# Learned estimates of DFT results for possibly hypothetical materials

Within ML-DFT-r2SCAN, Ba8La3ZnIn16 (space group P-6m2) is found to have a Drude plasma energy ħΩ_p of 1.86 eV.